Formula  Space group  Case  Theory  Remark  Result
Mg₄Se₃S  Pmn2₁, #31  -  ML-r2SCAN+rVV10  without LO-TO splitting  highest phonon wavenumber at q = 0 (without LO–TO splitting) 344 cm-1
gold aluminum telluride (AuAlTe₂)  Pccm, #49  (011)-oriented surface  ML-r2SCAN+rVV10  -  ionization potential (IP) 5.60 eV
amorphous Ge₀.₄₈Se₀.₂₄S₀.₂₈  -  -  ML-r2SCAN+rVV10  a learned potential made the glass  energy of formation ΔEf -0.15 eV per atom
CaErB₃S₇  P2₁, #4  point defect V_S, at the chemical potential limit most favorable to the defect  ML-r2SCAN with HSE06 band edges  further charges may be stable  defect formation energy at mid-gap 2.45 eV
Mo-Pd-Sn compound MoPd₄Sn₆  Cm, #8  (101̄)-oriented surface  ML-RPBE  -  RPBE ΔE_ads(*N) 0.55 eV
NaBaSnTaO₆(001) slab  P4₂/mmc, #131  -  ML-r²SCAN  -  E_surf 1.23 J/m^2
In₀.₃₇₅Al₀.₆₂₅As₀.₁₈₇₅P₀.₈₁₂₅/InGaAs (In content 6.25%) heterojunction, pseudomorphic on GaP₀.₆₂₅Sb₀.₃₇₅(001)  -  -  ML-HSE06+SOC  this method failed a lab check  conduction-band offset (In₀.₀₆₂₅Ga₀.₉₃₇₅As minus In₀.₃₇₅Al₀.₆₂₅As₀.₁₈₇₅P₀.₈₁₂₅) -0.24 eV
Sr2Cu(BO3)2  P-421m  -  ML-r²SCAN  -  electron effective mass m* 4.6 mₑ
RuAl(110) on ZnF2(110) (rutile structure)  -  -  ML-r2SCAN+rVV10 with HSE06 band edges  -  φBn 1.46 eV
calcium lanthanum oxide (CaLa₂O₄)  I4̄, #82  (100)-oriented surface  ML-r²SCAN  -  E_surf 0.93 J/m^2
Cs₂₀Ti₇CdI₁₄Cl₃₆  Pnma, #62  -  ML-r2SCAN+rVV10  -  mh* 5.7 mₑ
Ti₈Te₈As₃P(001) slab  I4/m, #87  -  ML-PBEsol  -  E_surf 0.27 J/m^2